These calculated values have been blurred a little, so none is exact.

For the E(+4/+2) - E_VBM of the C_O-C_O complex in monoclinic O₂Zr (P2₁/c) (remark: a level of C_O–C_O may be missing), approximate r2SCAN meta-GGA yields about 0.96 eV.
Applied to N on B's site next to N on B's site in h-BN (P63/mmc), approximate PBE0 gives the E(+2/+1) - E_VBM as 1.68 eV.
As for the V_O-Si_Hf complex in monoclinic HfO₂, the acceptor ionization energy (0/-1) with approximate r2SCAN meta-GGA comes out at about 3.54 eV.
This section concerns the Zr_Al-Ga_Al complex in AlN, whose E(+1/0) - E_VBM in approximate PBE0 is about 5.28 eV.
Estimated acceptor ionization energy (0/-1) for the Cu_Ga-As_Ga complex in AsGa (approximate r2SCAN meta-GGA): 0.77 eV.
Approximate r2SCAN meta-GGA | Li on Ga's site next to Li on Ga's site in wurtzite GaN (P63mc) (remark: the host may rearrange around Li_Ga–Li_Ga(-1)) | E(-1/-3) - E_VBM | 1.0 eV
The E(-1/-2) - E_VBM for the Ti_Hf-Si_Hf complex in HfO₂ (Pca2₁), according to approximate HSE06 hybrid DFT, is about 5.4 eV.
Note that the approximate HSE06 hybrid DFT E(+2/+1) - E_VBM for the point defect V_C in 3C-CSi is about 2.5 eV.
For a system consisting of the Nb_Hf-Mg_Hf complex in monoclinic HfO₂ (P2₁/c), the approximate r2SCAN meta-GGA E(-2/-3) - E_VBM is 4.45 eV.
For C on B's site next to C on B's site in BN (F-43m) (remark: some electrons of C_B–C_B(-4) may be the host's own; C_B–C_B(-4) may not be converged), we find the approximate HSE06 hybrid DFT E(0/-4) - E_VBM to be about 5.8 eV.
In approximate r2SCAN meta-GGA, the E(-1/-2) - E_VBM associated with the Zn_Cu-Cl_O complex in cuprite Cu₂O (remark: the host may rearrange around Cl_O–Zn_Cu(-1); the host may rearrange around Cl_O–Zn_Cu(-2)) is 0.95 eV.
The approximate r2SCAN meta-GGA prediction for the acceptor ionization energy (0/-1) of the Si_N-Hf_Si complex in β-N₄Si₃ is about 2.7 eV.
